# Neural-network predictions for known or invented materials (not simulated directly)

1. Ra2CuSi2O7 [P-421m]: ML-r²SCAN hole effective mass in the ab plane 9.2 m_0
2. CsLa2Ti2NbO10 [P4mm]: ML-r²SCAN with spin–orbit coupling SOC-induced spin-splitting parameter α (conduction band) 0.0728 eV Å
3. Si0.09375Ge0.90625/Al0.5625Ga0.4375As on GaAs(110): ML-HSE06 with spin–orbit coupling predicted Eg(Si0.09375Ge0.90625) 0.75 eV
4. ordered Ba0.4Sr0.6CrSi2 [Pmc21, no. 26]: ML-r²SCAN B/G 1.33